Values estimated by a neural network for possibly hypothetical materials (not calculations):

ML-r²SCAN run on Ca4Ge3Pt4 in C2/c, no. 15 finished: predicted electronic band gap = 0.00 eV
ML-r²SCAN run on Cu3PtTiZr3 in C2/m, no. 12 finished: predicted electronic band gap = 0.00 eV
ML-r²SCAN run on Au3K2LiO10Ti5 in Pca2_1, no. 29 finished: predicted electronic band gap = 0.11 eV
ML-r²SCAN run on CuFeMnRuTi2 in P4mm, no. 99 finished: predicted electronic band gap = 0.00 eV